Estimated by a model fitted to DFT

[estimated r2SCAN+rVV10] YPt3(110) [Pm-3m] covered by Nb(110) [Im-3m]: ideal work of separation = 5.11 J/m²
[estimated r2SCAN+rVV10] Be(0001) [P6_3/mmc] covered by Ni3Sn4(100) [C2/m]: ideal work of separation = 2.66 J/m²
[estimated r2SCAN+rVV10] Pnnm Pd2B(101) on P6/mmm LaGa2(10-11): ideal work of separation = 2.58 J/m²
[estimated r2SCAN+rVV10] NiB(111) [Cmcm] covered by YSi2(10-10) [P6/mmm]: ideal work of separation = 2.2 J/m²
[estimated r2SCAN+rVV10] Pm-3m VRh3(110) on P6/mmm ThIr5(0001): ideal work of separation = 5.3 J/m²
[estimated r2SCAN+rVV10] P-6m2 WC(10-10) on Fddd Ag2SeO4(011) (remark: this method failed a lab check: work of separation): ideal work of separation = 1.15 J/m²
[estimated r2SCAN+rVV10] Pm-3m Ba3SnO(100) on Fd-3m CoAl2O4(100) (remark: this method failed a lab check: work of separation): ideal work of separation = 2.38 J/m²
[estimated r2SCAN+rVV10] PbSe(111) [Fm-3m] covered by AlSb(111)B [F-43m]: ideal work of separation = 1.08 J/m²
[estimated r2SCAN+rVV10] MnAl(001) [P4/mmm] covered by LiPd(10-10) [P-6m2]: ideal work of separation = 3.69 J/m²
[estimated r2SCAN+rVV10] NiS(02-21) [R3m] covered by In(110) [I4/mmm]: ideal work of separation = 1.17 J/m²
[estimated r2SCAN+rVV10] Lu2Si2O7(110) [C2/m] covered by LiBr(110) [Fm-3m]: ideal work of separation = 0.59 J/m²
[estimated r2SCAN+rVV10] PrCd(111) [Pm-3m] covered by LaSb(100) [Fm-3m]: ideal work of separation = 1.32 J/m²
[estimated r2SCAN+rVV10] Pm-3m SrMg(100) on P-6m2 LiPd(0001): ideal work of separation = 2.56 J/m²
[estimated r2SCAN+rVV10] ScPt3(110) [Pm-3m] covered by Pt3Si(10-1) [C2/m]: ideal work of separation = 3.74 J/m²
[estimated r2SCAN+rVV10] KYS2(0001) [R-3m] covered by ZrC(100) [Fm-3m] (remark: this method failed a lab check: work of separation): ideal work of separation = 0.27 J/m²
[estimated r2SCAN+rVV10] WSi2(110) [I4/mmm] covered by Ba3SnO(100) [Pm-3m]: ideal work of separation = 1.8 J/m²
[estimated r2SCAN+rVV10] HfO2(100) [P4_2/nmc] covered by Sb(0001) [R-3m] (remark: this method failed a lab check: work of separation): ideal work of separation = 0.51 J/m²
[estimated r2SCAN+rVV10] Co(0001) bonded to ilmenite-structured MgTiO3(0001) (remark: this method failed a lab check: a work of adhesion's change between two substrates): ideal work of separation = 0.73 J/m²
[estimated r2SCAN+rVV10] Fe(110) bonded to matlockite-structured BiOCl(001) (remark: this method failed a lab check: a work of adhesion's change between two substrates): ideal work of separation = 0.71 J/m²
[estimated r2SCAN+rVV10] R-3m Bi(01-12) on Pm-3m Ca3PN(110) (remark: this method failed a lab check: work of separation): ideal work of separation = 0.7 J/m²
[estimated r2SCAN+rVV10] Ba2ZnBi2(010) [Ibam] covered by Al(111) [Fm-3m] (remark: this method failed a lab check: work of separation): ideal work of separation = 0.84 J/m²
[estimated r2SCAN+rVV10] GaAs(100) [F-43m] covered by MgAl2O4(100) [Fd-3m]: ideal work of separation = 2.2 J/m²
[estimated r2SCAN+rVV10] GaAsO4(01-12) [P3_121] covered by V(110) [Im-3m] (remark: this method failed a lab check: work of separation): ideal work of separation = 3.98 J/m²
[estimated r2SCAN+rVV10] Pm-3m LaMg(100) on Pc Ag2ZnSiS4(010) (remark: this method failed a lab check: work of separation): ideal work of separation = 1.85 J/m²